CoLaO5Sr2 (space group Pmma), (1 0 1) face, from the bulk band edges
functional: ML-HSE06 hybrid DFT
ionization potential: 4.8 eV

Dy2RbS14TbY6 (space group P2_1), (0 1 0) face, from the bulk band edges
functional: ML-HSE06 hybrid DFT
remark: 4f levels left out
ionization potential: 6.4 eV

C6CoCs2N6Rb (space group P2_1/c), (0 0 1) face, from the bulk band edges
functional: ML-HSE06 hybrid DFT
ionization potential: 7.9 eV

CsLaO7V2 (space group P6_3/mmc), (10-11) face, from the bulk band edges
functional: ML-HSE06 hybrid DFT
ionization potential: 7.6 eV

TbMoO4Cl (space group C2/m), (001) surface, from the bulk band edges
functional: ML-r2SCAN meta-GGA
remark: 4f levels left out
ionization potential: 8.5 eV

AgAuS4Y2 (space group P-6m2), (11-20) face, from the bulk band edges
functional: ML-HSE06 hybrid DFT
ionization potential: 5.8 eV

CuF2 (space group Pnma), (1 2 0) face, from the bulk band edges
functional: ML-HSE06 hybrid DFT
ionization potential: 9.1 eV

Na3Ca3GaP4 (space group P63mc), (10-11) surface, from the bulk band edges
functional: ML-r2SCAN+rVV10
ionization potential: 2.9 eV

Ba8In5Nb2O27Ta3 (space group P-3m1), (01-14) face, from the bulk band edges
functional: ML-HSE06 hybrid DFT
ionization potential: 4.5 eV

O7P2Si (space group P6_3/m), (0001) face, from the bulk band edges
functional: ML-r2SCAN meta-GGA
ionization potential: 10.6 eV

CdMgO2 (space group I-42d), (102) surface, from the bulk band edges
functional: ML-r2SCAN meta-GGA
ionization potential: 6.0 eV

O6Te2Zr (space group P2_1/c), (0 1 1) face, from the bulk band edges
functional: ML-r2SCAN meta-GGA
ionization potential: 7.2 eV

AgHg2InSe4 (space group I-42m), (001) surface, from the bulk band edges
functional: ML-r2SCAN+rVV10
ionization potential: 5.4 eV

In2O6Ru (space group P31m), (10-10) face, from the bulk band edges
functional: ML-r2SCAN meta-GGA
ionization potential: 6.3 eV

MnLaAuTe2Se (space group Cmcm), (130) surface, from the bulk band edges
functional: ML-r2SCAN+rVV10
ionization potential: 4.7 eV

AsNa3S4 (space group I-42m), (1 1 0) face, from the bulk band edges
functional: ML-HSE06 hybrid DFT
ionization potential: 5.6 eV

CeS4Tl4 (space group C2/m), (1 1 -4) face, from the bulk band edges
functional: ML-HSE06 hybrid DFT
ionization potential: 5.2 eV

AsCdInS (space group R3m), (11-20) face, from the bulk band edges
functional: ML-HSE06 hybrid DFT
ionization potential: 5.5 eV

Nd2O3 (space group P-3m1), (01-11) face, from the bulk band edges
functional: ML-HSE06 hybrid DFT
remark: 4f levels left out
ionization potential: 6.2 eV

BeCd4Se5 (space group I-4), (1 1 0) face, from the bulk band edges
functional: ML-r2SCAN+rVV10
ionization potential: 6.0 eV

F32OPb8Y6 (space group R-3), (11-23) face, from the bulk band edges
functional: ML-HSE06 hybrid DFT
ionization potential: 7.6 eV

FePbSbO6 (space group P-31c), (0001) surface, from the bulk band edges
functional: ML-HSE06 hybrid DFT
ionization potential: 8.9 eV

CdCu2NpS2Se2 (space group I4mm), (1 1 0) face, from the bulk band edges
functional: ML-r2SCAN meta-GGA
ionization potential: 5.1 eV

Ba5In4Se4O7 (space group Imm2), (010) surface, from the bulk band edges
functional: ML-HSE06 hybrid DFT
ionization potential: 5.5 eV